Sb62In22Te16 glass / ML-r²SCAN with HSE06's shift (remark: a learned potential made the glass; this method failed a lab check) / estimated optical gap E_opt from Tauc extrapolation: 0.3 eV
CuPtZnHf(112) slab in I-4m2, no. 119 / ML-r2SCAN meta-GGA / γ_surf: 1.6 J m-2